Machine-learning estimates (not simulated directly):

Within ML-r2SCAN with HSE06 band edges, AlGaN2(0001) contacted by ZrGe2 (remark: this method failed a lab check) is found to have an n-type Schottky barrier height of 1.49 eV.